Formula & Space group & Theory & Adsorption energy of CO by HSE06 [eV] \\
\hline
YPt (10-12) surface & P6_3/mmc, #194 & an ML model of the study of adsorption in HSE06 (starting from r2SCAN's structures) & -1.46 \\